Predictions of a model fitted to DFT for real and hypothetical materials (not calculations)

* Hf6MnNi3Pd6 [P-3m1, trigonal], Ni_Pd + Pd_Ni antisite pair, charge: 0: ML-r²SCAN energy to exchange two nearby atoms -0.02 eV
* SrGa2O4 [Fd-3m], Sr and Ga on each other's sites, charge: 0: ML-r²SCAN energy to exchange two nearby atoms 1.82 eV
* Nb2SbZn [P63/mmc, hexagonal], Zn_Sb + Sb_Zn antisite pair, charge: 0: ML-r²SCAN energy to exchange two nearby atoms 1.30 eV
* AlIrTe [P-3m1, trigonal], Ir_Te + Te_Ir antisite pair, charge: 0: ML-r²SCAN+rVV10 energy to exchange two nearby atoms 3.04 eV
* Al3B6Co20 [Fm-3m, cubic], Al_Co + Co_Al antisite pair, charge: 0: ML-r²SCAN energy to exchange two nearby atoms 0.20 eV
* Hf2(PuN2)N2 [P-3m1], Pu and N on each other's sites, charge: 0: ML-r²SCAN energy to exchange two nearby atoms 8.69 eV
* AsGaSi4 [P63mc, hexagonal], Si_Ga + Ga_Si antisite pair, charge: 0: ML-r²SCAN energy to exchange two nearby atoms 0.43 eV
* In3N4Sc [P1, triclinic], Sc_In + In_Sc antisite pair, charge: 0: ML-r²SCAN energy to exchange two nearby atoms -0.07 eV
* GaO6PdTe [C2/c, monoclinic], Te_Ga + Ga_Te antisite pair, charge: 0: ML-r²SCAN energy to exchange two nearby atoms 1.43 eV
* Sb2Sn2Sr [P-3m1, trigonal], Sn_Sr + Sr_Sn antisite pair, charge: 0: ML-r²SCAN+rVV10 energy to exchange two nearby atoms 1.06 eV
* GeS4Sr3 [Pmn21, orthorhombic], Ge_Sr + Sr_Ge antisite pair, charge: 0: ML-r²SCAN+rVV10 energy to exchange two nearby atoms 2.21 eV
* CdSe4Zn3 [Pmn21, orthorhombic], Cd_Zn + Zn_Cd antisite pair, charge: 0: ML-r²SCAN+rVV10 energy to exchange two nearby atoms -0.02 eV